Estimates from a network trained on simulations for real and hypothetical materials.

Within ML-HSE06, antisite Zn on the Se sublattice (Zn$_\text{Se}$) in BeZnSe$_2$ in Pm (remark: further charges may be stable) is found to have an acceptor ionization energy (-/0) of 2.33 eV.